Estimated by a model fitted to DFT

Formula; Method; Work of separation W_sep [J/m2]
P-3m1 BaMg2Sb2(0001) on F-43m GaSb(110); ML-r2SCAN+rVV10; 0.56